1. SrAsSe glass (atomic ratio Sr:As:Se = 9:5:86): ML-r²SCAN+rVV10 (remark: a learned potential made the glass) E_form -0.12 eV per atom
2. VHSe2 [R3m], H vacancy, in the growth that favours it most: ML-r²SCAN with HSE06 band edges (remark: further charges may be stable) defect formation enthalpy with the Fermi energy at midgap 0.70 eV
3. Sn12.7In12.3Zn11.1Ga3.6O60.3 glass: ML-r²SCAN+rVV10 (remark: a learned potential made the glass) E_form -1.74 eV per atom
4. CoCu6Si2Ta4Ti2 [I-42m, #121]: ML-r²SCAN predicted E_gap 0.00 eV